CH8CuN2O5As2 (C2/c) was studied in ML-r²SCAN+rVV10, where its effective mass of a hole (m*_h) equals 13.2 m_e. potassium sulfate (001) covered by nickel monoaluminide (110) was studied in ML-r²SCAN+rVV10 with HSE06 band edges (remark: this method failed a lab check), where its electron Schottky barrier equals 3.52 eV.